Estimates for ideal, clean interfaces

surrogate r2SCAN+rVV10 run on cubic Nb3Pt(100)/orthorhombic Sr3GeO(010) interface (remark: this method failed a lab check: work of separation) finished: work of interfacial separation = 2.03 J m-2